Rough figures, taken from calculations and perturbed at random

With approximate HSE06, we obtain for Be substituting for Ga next to a Ga vacancy in zinc-blende GaAs (remark: Be_Ga–v_Ga(0) can rearrange into a lower defect; the host may rearrange around Be_Ga–v_Ga(0); Be_Ga–v_Ga can rearrange into a lower defect; v_Ga can rearrange into a lower defect) a neutral complex dissociation energy of 0.26 eV.

Calculations on the Al_Zn-V_O pair in zincite (ZnO) with approximate HSE06 yield a binding energy (positive if they attract) (Al_Zn(+1) + v_O(0) → Al_Zn–v_O(+1)) of -0.89 eV.

With approximate HSE06, we obtain for the Al_Hf-La_Hf pair in monoclinic HfO2 (remark: the host may rearrange around Al_Hf–La_Hf(+1); a lower state of Al_Hf–La_Hf(+1) may be missing; the host may rearrange around Al_Hf(+1)) a fixed-charge binding energy for Al_Hf(+1) + La_Hf(0) → Al_Hf–La_Hf(+1) of 1.88 eV.

Calculations on Al on the Si sublattice as a nearest neighbour of a single S atom replacing Si in diamond cubic Si (Fd-3m) with approximate HSE06 yield a binding energy for Al_Si(-1) + S_Si(+2) → Al_Si–S_Si(+1) of 1.71 eV.

With approximate HSE06, we obtain for a nearest-neighbor pair of a hydrogen interstitial and magnesium replacing an aluminum atom in θ-Al2O3 a pair binding energy at total charge -2 of -0.61 eV.

Calculations on the Ge_Si-S_O pair in alpha-quartz SiO2 with approximate HSE06 (remark: the host may rearrange around Ge_Si–S_O(-2)) yield a binding energy (attraction positive) for Ge_Si(-1) + S_O(0) + e⁻ → Ge_Si–S_O(-2) of 1.98 eV.

Calculations on interstitial H next to interstitial H in litharge-type SnO with approximate HSE06 yield a defect-pair binding energy for H_i(+1) + H_i(+1) + 2 e⁻ → H_i–H_i(0) of 1.23 eV.

Calculations on a complex of a V_Si vacancy and a vacant Si site in 3C-SiC with approximate HSE06 (remark: v_Si–v_Si(-2) can rearrange into a lower defect; v_Si can rearrange into a lower defect) yield a Fermi-level-dependent binding energy at the conduction band's bottom of -0.69 eV.

With approximate HSE06, we obtain for the first-neighbour pair formed by the Mg-on-Hf substitution and a single Sr atom replacing Hf in HfZrO4 (Pc) (an ordered alloy) (remark: the host may rearrange around Mg_Hf(0)) a charge-neutral pair binding energy of 1.35 eV.

With approximate HSE06, we obtain for a C_N substitution next to a Zn_Al substitution in wurtzite AlN a defect-pair binding energy for C_N(0) + Zn_Al(0) → C_N–Zn_Al(0) of 0.93 eV.

Calculations on a vacancy of Si next to interstitial H in β-Si3N4 with approximate HSE06 (remark: the host may rearrange around v_Si–H_i(+1); v_Si can rearrange into a lower defect) yield a binding energy (positive if they attract) (v_Si(0) + H_i(+1) → v_Si–H_i(+1)) of 1.98 eV.

With approximate HSE06, we obtain for a Ca atom occupying a Ga site next to an extra, interstitial H atom in wurtzite GaN (P63mc) a binding energy in the neutral charge state of 4.28 eV.